These calculated values have been blurred a little, so none is exact

approximate HSE06 run on HfZrO4 (Pc), first-neighbour pair formed by the Ta-on-Hf substitution and Ga on the Hf sublattice, an ordered alloy finished: binding energy (positive if they attract) (Ga_Hf(-1) + Ta_Hf(+1) → Ga_Hf–Ta_Hf(0)) = 0.25 eV